Cs3Ti2O6 (R-3) | ML-r²SCAN | plasma frequency: 0.50 eV